{"compound": "melt-quenched amorphous P0.62Ta0.38O2.5", "method": "ML-r2SCAN with HSE06's shift", "remark": "a learned potential made the glass; this method failed a lab check", "predicted Tauc gap [eV]": 4.84}
{"compound": "Ca3IrTi2Si3O15", "space_group": "C2/c", "method": "ML-PBE0", "static dielectric constant": 22.1}
{"compound": "AgSb2O6", "space_group": "C2/m", "system": "neutral V(Sb), μ_Sb at the Sb-rich limit", "method": "ML-r²SCAN", "formation energy [eV]": 8.92}
{"compound": "NbAu2(11-20)/magnesium oxide (100) stack, lattice match 2", "method": "ML-r2SCAN+rVV10 with HSE06 band edges", "remark": "this method failed a lab check", "electron barrier [eV]": 3.20}
{"compound": "(2 0 1)-oriented NiYBaTe3 surface", "space_group": "C2/m", "method": "ML-r2SCAN+rVV10", "work function [eV]": 4.28}
{"compound": "film of strontium bismuth tantalate (100) on copper cadmium germanium selenide (001)", "method": "ML-r2SCAN+rVV10", "remark": "this method failed a lab check", "work of separation [J/m²]": 0.51}
{"compound": "NdMg2(111)/zinc silicon nitride (010) stack", "method": "ML-r2SCAN+rVV10 with HSE06 band edges", "remark": "this method failed a lab check; 4f levels left out", "electron barrier [eV]": 2.18}
{"compound": "amorphous SiO2/HfO2 with an oxide layer of 75% Eu and 25% Nb", "method": "ML-r²SCAN", "remark": "a learned potential made the glass; this method failed a lab check; the HfO2 is largely crystalline", "threshold shift [V]": -0.315}
{"compound": "film of tantalum nitride (10-10) [P-62m] on Ba2ZnO3(001)", "method": "ML-r2SCAN+rVV10", "remark": "this method failed a lab check", "work of separation [J/m²]": 2.46}
{"compound": "Ir (iridium)", "space_group": "Fm-3m", "system": "dilute-limit Sb incorporation", "method": "ML-r²SCAN", "heat of solution from its element [eV]": 1.31}
{"compound": "Ta2AlC", "space_group": "P63/mmc", "method": "ML-PBEsol+SOC", "phonon-limited resistivity at 300 K [μΩ cm]": 15.1}
{"compound": "NpNaKBr6", "space_group": "P-31c", "method": "ML-r2SCAN+rVV10", "hole mass [m_e]": 19.6}